Approximate values: calculated results with some random noise added.

Result for the H interstitial at the interface between Si0.5Ge0.5 and the Ge(001) substrate (1.55×10¹⁴ cm⁻²) (remark: the alloy is an ordered stand-in), approximate hybrid DFT (HSE06) level, segregation energy (from the interior of Ge): -0.17 eV.
Modelling CaCN2(01-12) with a ScAl3(100) overlayer (remark: this method failed a lab check: a barrier's change between two metals on one substrate) with approximate r2SCAN+rVV10 with HSE06 band edges, one finds that the electron barrier is about 1.8 eV.
When Se_As or Se_P at the In0.5Al0.5As/InP(001) interface (1.43×10¹⁴ cm⁻²) is treated with approximate DFT (r2SCAN), the segregation energy (from the interior of In0.5Al0.5As) is about -0.09 eV.
Going by approximate r2SCAN (VASP, relaxed, datasets: semicore), the shift of the electron barrier for Ga for Si in plane 1 (site 2, with 1 Ti, 1 Ge and 3 Si as neighbours) at a contact of amorphous Ti0.50(Si,Ge)0.50 on Si0.5Ge0.5, wide sample 9 should be about -0.1 eV.
In the case of a Ge substitutional complexed with a Sn substitutional (Ge_C–Sn_C) in cubic diamond (C) (remark: Ge_C–Sn_C(0) may not be converged), the binding energy (positive if they attract) (between neutral defects) from approximate hybrid DFT (HSE06) is about -3.3 eV.
The approximate hybrid DFT (HSE06) functional places the binding energy (positive if they attract) (O_C(0) + v_Si(-1) → O_C–v_Si(-1)) for O on C's site next to a vacancy of Si in 4H-SiC (P63mc) (remark: v_Si can rearrange into a lower defect) at 4.98 eV.
Approximate DFT (r2SCAN) unrelaxed work of separation for In3La on amorphous Al2O3 (remark: a learned potential made the glass): about 1.25 J/m².
In the approximate r2SCAN+rVV10 with HSE06 band edges description of R-3c IrF3(10-14) on F-43m GaAs(110), the conduction offset (film less substrate) is about 2.21 eV.
At the approximate DFT (r2SCAN) level, the free energy of segregation to grain boundaries for Mn in Ta at 400 K is about -0.72 eV.
Result for Ca in the Pt matrix (T = 850 K), approximate DFT (r2SCAN) level, free energy of segregation to grain boundaries: -0.91 eV.
Note on an InOBr/phosphorene heterobilayer: electron barrier from the lower sheet into the upper with approximate r2SCAN+rVV10 with HSE06 band edges is -0.8 eV.
The approximate dielectric-dependent hybrid + spin-orbit coupling result for the electron barrier from the first layer into the second of the interface of β-(AlxGa1−x)2O3 (x = 0.125) with β-AlxIn1−xGaO3 (x = 0.75) grown on β-Ga2O3(001) is about 0.41 eV.
Next is Fm-3m NbC(100) on R-3m MgCN2(01-12) (remark: this method failed a lab check: work of separation), where approximate r2SCAN+rVV10 puts the work of separation at about 1.0 J/m².
For Na interstitial migration in ordered crystalline InGaZnO4 (q=+1), approximate DFT (r2SCAN) gives the upper bound on the migration barrier (within the (0 0 1) plane) as about 1.50 eV.
The predicted shift of the band offsets (Si0.75Ge0.25 less Si) for the Si0.75Ge0.25/Si(001) heterojunction with Pb on an interfacial Ge or Si site (1.69×10¹⁴ cm⁻²) (remark: the alloy is an ordered stand-in), using approximate hybrid DFT (HSE06), is about 0.01 eV.
Using approximate r2SCAN+rVV10 with HSE06 band edges, we find that the conduction offset (film less substrate) for F-43m TiPtGe(110) on P21/m ZrS3(001) is about 1.12 eV.
In this work, the migration barrier (in all three dimensions) for migration of the O_S–V_S pair in zinc-blende ZnS (q=0) at the approximate DFT (r2SCAN) level is 3.1 eV.
Density functional theory with approximate DFT (r2SCAN) puts the segregation energy (from the interior of GaAs) for Al_Ga or Al_In at the In0.25Ga0.75As/GaAs(001) interface (1.56×10¹⁴ cm⁻²) at about 0.02 eV.
